## MgCd<sub>4</sub>S<sub>5</sub> in I-4, substitutional phosphorus impurity at the sulfur site, optimal growth conditions for forming the defect
ML-r²SCAN+rVV10 with HSE06 band edges results
remark: further charges may be stable
formation energy with Fermi level in mid gap: 1.35 eV